ML-r²SCAN predicts that a-Ca0.61Zr0.26N0.13 (remark: a learned potential made the glass; the modulus is about 15% above a fully relaxed glass's) has a Young's modulus of 26.9 GPa.